Output of a DFT surrogate for possibly hypothetical materials (not simulated directly)

## CsZnRhF6 (P21)
ML-DFT (r2SCAN) results
energy of formation: -2.40 eV/atom